# Surrogate-model predictions for possibly hypothetical materials (not simulated directly)

crystal & space group & theory & result \\
\hline
TaNb5O15 & P2_1/m, no. 11 & ML-r2SCAN+rVV10 & valence band DOS mass 7 m_e \\
Zn2In2Mg & P4/mbm, no. 127 & ML-r2SCAN meta-GGA & Im ε_inter at ħω = 3 eV 5.6 \\